Surrogate-model predictions

formula & system & method & E_b (isolated defects minus complex) for (As_Hf-Cuᵢ) (q = -4) formed from As_Hf (q = -3) + Cuᵢ (q = -1) [eV] \\
\hline
monoclinic HfO₂ & Cuᵢ-As_Hf complex & ML-estimated HSE06 & 0.86 \\